Values estimated by a neural network (not first-principles results)

Q: What does ML-r2SCAN+rVV10 give for neutral V_Zn in Zn7F12 (space group P42/m) (Zn-rich)?
A: The formation enthalpy is 1.4 eV.

Task: estimate the ML-r²SCAN result for Ta3V6Ga2Tc (space group P-6m2).
Answer: formation energy -0.2 eV per atom

Task: estimate the ML-r²SCAN result for Sr-doped Ag at 450 K.
Answer: ΔG_seg at grain boundaries -1.0 eV

Q: What does ML-r2SCAN+rVV10 with HSE06 band edges give for the zabuyelite-type Li2CO3(001)–In(101) interface?
A: The barrier height ΦBn is 3.3 eV.